# ML estimates for possibly hypothetical materials (not first-principles results)

Formula; Symmetry; Functional; Modulus of elasticity in shear [GPa]
Si2Sn2Hg3Ge3F30; Cc; ML-r²SCAN; 9
Co₄Ga₅Al₆Sc₅O₃₀; Cc; ML-r²SCAN; 110
Ru₆Cu₃Pd; P3m1; ML-r²SCAN; 107
C₁₅H₁₅NO₂; Pmc2₁; ML-r²SCAN+rVV10; 5
Ga₃Ir₂RuTi₃; P-62m; ML-r²SCAN; 93
MoFrO₂F₃; Imma; ML-r²SCAN+rVV10; 13
Nb6IrC4; Cmcm; ML-r²SCAN+rVV10; 147
GaCuNiSi; P4₂/ncm; ML-r²SCAN; 50